Machine-learning estimates, not calculations

Compound & Theory & Remark & Result \\
\hline
Fd-3m HfW2(110) on P6/mmm HfB2(0001) & ML-predicted r²SCAN+rVV10 & - & separation work 6 J/m2 \\
SrO(110) (rock salt type) covered by Li(110) & ML-predicted r²SCAN+rVV10 & this method failed a lab check: a work of adhesion's change between two substrates & ideal work of separation (W$_{sep}$) 1.5 J/m2 \\